Machine-learning estimates, not calculations

ML-r²SCAN+rVV10 gives Mg(0001) on NaTaO3(120) (orthorhombic perovskite structure) (remark: this method failed a lab check: a work of adhesion's change between two substrates) a W_sep of 0.9 J m⁻².
ML-r²SCAN+rVV10 gives the Ta(100)/Au(110) interface a W_sep of 4.4 J m⁻².
ML-r²SCAN+rVV10 gives the TaC(100)/TaB₂(0001) interface a W_sep of 3.96 J m⁻².
ML-r²SCAN+rVV10 gives the MgAg(100)/Ag(111) interface a W_sep of 1.97 J m⁻².
ML-r²SCAN+rVV10 predicts that the CoPt(101)/ScTaO₄(010) interface (remark: this method failed a lab check: work of separation) has a W_sep of 1.02 J m⁻².
ML-r²SCAN+rVV10 predicts that the BaGeF₆(01-12)/Cs₂SnCl₆(100) interface has a W_sep of 0.24 J m⁻².
ML-r²SCAN+rVV10 predicts that I41/amd TbPO4(100) on R-3m NaHoS2(0001) has a W_sep of 0.46 J m⁻².
ML-r²SCAN+rVV10 predicts that the Li₃Sb(110)/LiO(10-12) interface has a W_sep of 1.49 J m⁻².
ML-r²SCAN+rVV10 predicts that the MgAl₂O₄(111)/CaNb₂O₄(010) interface has a W_sep of 2.92 J m⁻².
ML-r²SCAN+rVV10 predicts that the Co₂MnSn(110)/ScNi₂(111) interface has a W_sep of 3.8 J m⁻².
ML-r²SCAN+rVV10 gives Al(111)/TiO2-terminated cubic perovskite-structured BaTiO₃(001) (remark: this method failed a lab check: a work of adhesion's change between two substrates) a W_sep of 1.49 J m⁻².
ML-r²SCAN+rVV10 gives the tetragonal MoO₂(001)/YCo₅(10-10) interface a W_sep of 2.72 J m⁻².
ML-r²SCAN+rVV10 predicts that P63/mmc Hf(0001) on Pm-3m TbMg(110) has a W_sep of 2.48 J m⁻².
ML-r²SCAN+rVV10 predicts that the YMg(110)/Ti₂AlC(0001) interface has a W_sep of 2.87 J m⁻².
ML-r²SCAN+rVV10 gives Zn(0001)/anti-CdI2-structured Nb₂C(01−11) (remark: this method has passed no lab check, and failed one on pairs that react) a W_sep of 2.62 J m⁻².
ML-r²SCAN+rVV10 predicts that the SmRh(111)/YSe(100) interface has a W_sep of 1.87 J m⁻².